Rough figures, taken from calculations and perturbed at random

monoclinic hafnium zirconate (HfZrO4) (space group Pc, #7), (Sr_{Hf}–W_{Hf}) defect complex, atomically ordered alloy by approximate HSE (remark: some electrons of Sr_Hf–W_Hf(-5) may be the host's own; Sr_Hf–W_Hf(-5) may not be converged; some electrons of W_Hf(-3) may be the host's own) => complex binding energy (positive if bound) for Sr_{Hf}^-2 + W_{Hf}^-3 ⇌ (Sr_{Hf}–W_{Hf})^-5 -0.57 eV
α-Al2O3 (space group R-3c), C on O's site next to Si on Al's site by approximate HSE => complex binding energy (positive if bound) for C_{O}^-2 + Si_{Al}^-1 ⇌ (C_{O}–Si_{Al})^-3 1.15 eV
wurtzite AlN (space group P63mc), O on N's site next to a vacancy of Al by approximate HSE => transition level ε(+1/0) measured from the VBM 1.18 eV
monoclinic HfO2 (space group P21/c), W on Hf's site next to Y on Hf's site by approximate HSE => transition level ε(0/−1) measured from the VBM 3.38 eV